Estimated by a model fitted to DFT

crystal	symmetry	case	theory	result
zircon (ZrSiO₄)	-	Mn–Li complex (Mnᵢ–Li_Zr)	ML-HSE06	binding energy (positive if they attract) (Li_Zr(-3) + Mn_i(+2) → Li_Zr–Mn_i(-1)) 3.64 eV
2H-WS₂	P6₃/mmc, hexagonal	O–N complex (Oᵢ–N_S)	surrogate HSE06	binding energy (positive if they attract) (N_S(-1) + O_i(0) → N_S–O_i(-1)) 0.66 eV
4H-SiC	-	Sc–O complex (Sc_Si–O_C)	ML-predicted HSE06	binding energy (positive if they attract) (Fermi level at mid-gap) 2.41 eV
h-BN	P63/mmc	Al on B's site next to In on B's site	ML-HSE06	binding energy (positive if they attract) (Fermi level at the conduction band's bottom) 0.11 eV
HfO2	Pca21	Al on Hf's site next to interstitial N	ML-predicted HSE06	binding energy (positive if they attract) (Al_Hf(-1) + N_i(-1) → Al_Hf–N_i(-2)) 0.13 eV
Si	-	Na–Zn complex (Naᵢ–Zn_Si)	ML-HSE06	binding energy (positive if they attract) (Zn_Si(-1) + Na_i(+1) → Zn_Si–Na_i(0)) 0.75 eV
InGaZnO₄	P2/m, monoclinic	Be–Ba complex (Be_In–Ba_In), ordered alloy phase	ML-HSE06	binding energy (positive if they attract) (Ba_In(-1) + Be_In(0) → Ba_In–Be_In(-1)) 0.95 eV
m-ZrO₂	-	Si–P complex (Si_O–P_Zr)	ML-HSE06	binding energy (positive if they attract) (P_Zr(+1) + Si_O(+6) → P_Zr–Si_O(+7)) 0.94 eV
Ge	-	N–Al complex (Nᵢ–Al_Ge)	ML-predicted HSE06	binding energy (positive if they attract) (between neutral defects) 1.32 eV
GaN	-	Si–Be complex (Si_N–Be_Ga)	estimated HSE06	binding energy (positive if they attract) (Be_Ga(-1) + Si_N(+3) → Be_Ga–Si_N(+2)) 3.05 eV
GaSb	-	Li–As complex (Liᵢ–As_Sb)	ML-estimated HSE06	binding energy (positive if they attract) (As_Sb(0) + Li_i(+1) → As_Sb–Li_i(+1)) -0.03 eV
bixbyite In2O3	Ia-3	C on In's site next to interstitial Cl	ML-predicted HSE06	binding energy (positive if they attract) (C_In(+1) + Cl_i(+1) + e⁻ → C_In–Cl_i(+1)) 0.96 eV
beta-Ga₂O₃	-	Sc–F complex (Sc_Ga–F_O)	estimated HSE06	binding energy (positive if they attract) (Fermi level at mid-gap) 0.08 eV
GaAs	-	H–Fe complex (Hᵢ–Fe_Ga)	ML-estimated HSE06	binding energy (positive if they attract) (Fe_Ga(-1) + H_i(+1) → Fe_Ga–H_i(0)) 0.94 eV
hafnon (HfSiO₄)	-	La–I complex (La_Si–I_O)	ML-predicted HSE06	binding energy (positive if they attract) (between neutral defects) 5.92 eV
GaP	-	vacancy–Mo complex (V_Ga–Mo_Ga)	ML-HSE06	binding energy (positive if they attract) (Mo_Ga(+1) + v_Ga(-2) → Mo_Ga–v_Ga(-1)) 1.41 eV
sapphire (Al₂O₃)	-	O–Be complex (Oᵢ–Be_Al)	ML-HSE06	binding energy (positive if they attract) (Be_Al(-1) + O_i(0) → Be_Al–O_i(-1)) 0.65 eV
C	Fd-3m	As on C's site next to interstitial Ni	estimated HSE06	binding energy (positive if they attract) (between neutral defects) 2.64 eV
2H-WSe₂	-	Si–Ga complex (Si_Se–Ga_W)	estimated HSE06	binding energy (positive if they attract) (between neutral defects) 0.93 eV
ZnO	-	Ni–Sn complex (Niᵢ–Sn_Zn)	ML-HSE06	binding energy (positive if they attract) (Sn_Zn(+2) + Ni_i(+2) → Sn_Zn–Ni_i(+4)) -1.96 eV
wurtzite AlN	P63mc	Fe on Al's site next to I on N's site	estimated HSE06	binding energy (positive if they attract) (Fermi level at the conduction band's bottom) 1.04 eV
2H-MoS2	P63/mmc	Si on Mo's site next to Ti on Mo's site	estimated HSE06	binding energy (positive if they attract) (between neutral defects) 0.22 eV
beta-Si₃N₄	-	Mn–La complex (Mnᵢ–La_Si)	estimated HSE06	binding energy (positive if they attract) (Fermi level at the valence band's top) 1.01 eV
α-quartz SiO2	P3221	As on Si's site next to Br on O's site	ML-predicted HSE06	binding energy (positive if they attract) (As_Si(+1) + Br_O(+1) → As_Si–Br_O(+2)) -0.93 eV